Output of a DFT surrogate for known or invented materials (not first-principles results)

ML-r2SCAN+rVV10 with HSE06 band edges run on Ga(010) on Y2SiO5(001) (X2 oxyorthosilicate structure) finished: φBn = 3.02 eV
ML-r2SCAN+rVV10 with HSE06 band edges run on Mo(110) deposited on SnO2-terminated BaSnO3(001) finished: φBn = -0.57 eV
ML-r2SCAN+rVV10 with HSE06 band edges run on Mo(110) deposited on GaN(10−10) finished: φBn = 1.13 eV
ML-r2SCAN+rVV10 with HSE06 band edges run on W(110) deposited on CaWO4(001) finished: φBn = 1.36 eV
ML-r2SCAN+rVV10 with HSE06 band edges run on CuPd(110) deposited on CaTiO3(001) finished: φBn = 0.56 eV
ML-r2SCAN+rVV10 with HSE06 band edges run on Bi(0001) deposited on Na2O(111) finished: φBn = 2.54 eV
ML-r2SCAN+rVV10 with HSE06 band edges run on Ag(001) deposited on BaO(001) finished: φBn = 1.80 eV
ML-r2SCAN+rVV10 with HSE06 band edges run on Bi(0001) on SrO(001) (rock salt structure) finished: φBn = 3.16 eV
ML-r2SCAN+rVV10 with HSE06 band edges run on Cu(111) deposited on polar orthorhombic hafnia-structured ZrO2(110) finished: φBn = 2.25 eV
ML-r2SCAN+rVV10 with HSE06 band edges run on TiAl(101) deposited on quartz-structured GeO2(0001) finished: φBn = 0.61 eV
ML-r2SCAN+rVV10 with HSE06 band edges run on CuPd(110) deposited on ZrO2-terminated BaZrO3(001) finished: φBn = 2.08 eV
ML-r2SCAN+rVV10 with HSE06 band edges run on Al3Sc(111) deposited on Mg-terminated KMgF3(001) finished: φBn = 3.83 eV
ML-r2SCAN+rVV10 with HSE06 band edges run on Au(111) on Li2SiO3(100) (lithium metasilicate structure) finished: φBn = 4.54 eV
ML-r2SCAN+rVV10 with HSE06 band edges run on CuPd(110) deposited on diamond-structured C(111) finished: φBn = 3.86 eV
ML-r2SCAN+rVV10 with HSE06 band edges run on Pb(111) deposited on diamond-structured C(110) finished: φBn = 4.11 eV
ML-r2SCAN+rVV10 with HSE06 band edges run on W(110) deposited on bixbyite-structured In2O3(110) finished: φBn = -0.57 eV